Surrogate-model predictions

c-Si, Sb_Si-Cuᵢ pair
functional: surrogate DFT-HSE06
binding energy (positive if they attract) (Sb_Si(+1) + Cu_i(0) → Sb_Si–Cu_i(+1)): 0 eV

beta-Si₃N₄, Mn_Si-Hᵢ pair
functional: surrogate DFT-HSE06
binding energy (positive if they attract) (between neutral defects): 3.18 eV

wurtzite GaN in P63mc, Cl on N's site next to Hf on Ga's site
functional: ML-predicted DFT-HSE06
remark: shallow levels aren't counted
transition level above valence band (+3/+1): 2.39 eV

monoclinic HfO₂, Cᵢ-Cuᵢ pair
functional: estimated DFT-HSE06
binding energy (positive if they attract) (C_i(-2) + Cu_i(-1) → C_i–Cu_i(-3)): 0.93 eV

cubic diamond (C), Be_C-Crᵢ pair
functional: estimated DFT-HSE06
remark: shallow levels aren't counted
transition level above valence band (0/-1): 3.62 eV

fluorite-type CaF₂, Sn diffusing interstitially, q = +2
functional: ML-estimated DFT-r2SCAN
migration barrier: 1.84 eV

CuAu-I ordered InGaAs₂, Mg_Ga-Na_Ga pair, ordered mixed crystal
functional: ML-DFT-HSE06
binding energy (positive if they attract) (Mg_Ga(-1) + Na_Ga(-2) → Mg_Ga–Na_Ga(-3)): -0.62 eV

tetragonal SrTiO3 in I4/mcm, S on O's site next to interstitial Li
functional: estimated DFT-HSE06
binding energy (positive if they attract) (S_O(+2) + Li_i(+1) → S_O–Li_i(+3)): -0.03 eV

4H-SiC in P6₃mc, W_Si-Oᵢ pair
functional: surrogate DFT-HSE06
binding energy (positive if they attract) (W_Si(0) + O_i(-2) → W_Si–O_i(-2)): 1.01 eV

alpha-Al2O3 in R-3c, P on O's site next to a vacancy of O
functional: ML-predicted DFT-HSE06
remark: shallow levels aren't counted
transition level above valence band (-2/-3): 7.99 eV

rock-salt MgO, migration of the Cl_O–V_O pair, q = +3
functional: estimated DFT-HSE06
migration barrier: 2.23 eV

rutile TiO₂, Ca_Ti-Nb_Ti pair
functional: surrogate DFT-HSE06
binding energy (positive if they attract) (between neutral defects): 2.66 eV

zinc-blende InP in F4̄3m, Nb_In-Feᵢ pair
functional: estimated DFT-HSE06
remark: shallow levels aren't counted
transition level above valence band (+2/+1): 0.72 eV

m-ZrO₂, C_O-Li_Zr pair
functional: ML-predicted DFT-HSE06
binding energy (positive if they attract) (C_O(+3) + Li_Zr(-3) → C_O–Li_Zr(0)): 3.4 eV

zinc-blende SiGe in F-43m, Au on Ge's site next to Pt on Si's site, an ordered alloy
functional: surrogate DFT-HSE06
remark: shallow levels aren't counted
transition level above valence band (0/-1): 0.47 eV

rutile GeO2 in P42/mnm, Li on Ge's site next to interstitial H
functional: surrogate DFT-HSE06
binding energy (positive if they attract) (Li_Ge(-2) + H_i(+1) → Li_Ge–H_i(-1)): 1.87 eV